# Surrogate-model predictions for known or invented materials (not calculations)

Calculations on amorphous Si0.63Sb0.37 with ML-r2SCAN meta-GGA (remark: a learned potential made the glass) yield a static dielectric constant of 18.7.

Calculations on amorphous Zn0.47Sn0.35Al0.18O1.44 with ML-r2SCAN meta-GGA (remark: a learned potential made the glass) yield a static dielectric constant of 13.3.

Calculations on amorphous Te0.49Nb0.4Hf0.11O2.2 with ML-r2SCAN meta-GGA (remark: a learned potential made the glass) yield a static dielectric constant of 22.7.

With ML-r2SCAN meta-GGA, we obtain for amorphous In50Ge21Sb29 (remark: a learned potential made the glass) a static dielectric constant of 29.8.